# Predictions of a model fitted to DFT for real and hypothetical materials (not first-principles results)

Calculations on Ba$_{4}$CdRu$_{3}$O$_{12}$ (space group C2/m, #12) with ML-DFT (r2SCAN) yield a hole effective mass of 9.8 m₀.
With ML-r²SCAN+rVV10, we obtain for glassy Hf$_{24.21}$Zr$_{5.26}$Ba$_{4.91}$La$_{0.7}$O$_{64.91}$ (remark: a learned potential made the glass) a density (d) of 8.03 g/cm^3.